Estimated by a model fitted to DFT

At the estimated r2SCAN+rVV10 level, a CaZn₂As₂(10-11)/MgCN₂(01-12) stack shows a work of interfacial separation of 0.4 J/m². At the estimated r2SCAN+rVV10 level, P4/nmm TaMoN(001) on Fmmm Cs2P3(001) (remark: this method failed a lab check: work of separation) shows a work of interfacial separation of 0.3 J/m². At the estimated r2SCAN+rVV10 level, Rh(111) bonded to InTaO₄(−111) (remark: this method failed a lab check: a work of adhesion's change between two substrates) shows a work of separation (WoS) of 1.5 J/m². At the estimated r2SCAN+rVV10 level, La(001) bonded to SrMoO₄(001) (remark: this method failed a lab check: a work of adhesion's change between two substrates) shows a work of separation (WoS) of 1.4 J/m². At the estimated r2SCAN+rVV10 level, a MoB₂(10-14)/Ba₃Nb₂O₈(01-12) stack (remark: this method failed a lab check: work of separation) shows a work of interfacial separation of 1.2 J/m². According to estimated r2SCAN+rVV10, Fm-3m Rb2PtCl6(111) on P-3m1 PtS2(0001) has a work of interfacial separation of 0.3 J/m². At the estimated r2SCAN+rVV10 level, a V₂AlC(0001)/Re(10-11) stack shows a work of interfacial separation of 6.7 J/m². At the estimated r2SCAN+rVV10 level, a TiW(110) [bcc (110)]/PdHg(101) stack shows a work of interfacial separation of 3.5 J/m². According to estimated r2SCAN+rVV10, a Nb(110)/Ba₂PCl(10-14) stack (remark: this method failed a lab check: work of separation) has a work of interfacial separation of 1.3 J/m². At the estimated r2SCAN+rVV10 level, W(110) on MgTiO3(0001) (ilmenite structure) (remark: this method failed a lab check: a work of adhesion's change between two substrates) shows a work of separation (WoS) of 1.4 J/m². According to estimated r2SCAN+rVV10, Fm-3m Pd(100) on Pnma Sr2Sn(001) (remark: this method failed a lab check: work of separation) has a work of interfacial separation of 2.8 J/m². According to estimated r2SCAN+rVV10, CuPd(110) bonded to ZrSiO₄(101) (remark: this method failed a lab check: a work of adhesion's change between two substrates) has a work of separation (WoS) of 1.3 J/m². At the estimated r2SCAN+rVV10 level, a Pd₂Si(11-21)/Co₂B(110) stack shows a work of interfacial separation of 4 J/m². According to estimated r2SCAN+rVV10, P4/mmm NbRu(101) on Pnnm CaBr2(110) (remark: this method failed a lab check: work of separation) has a work of interfacial separation of 0.7 J/m². At the estimated r2SCAN+rVV10 level, an YNiSb(110)/orthorhombic BaTiO₃(010) stack shows a work of interfacial separation of 1.6 J/m². According to estimated r2SCAN+rVV10, a Be(0001)/Ni₃Ge(111) stack has a work of interfacial separation of 3.7 J/m².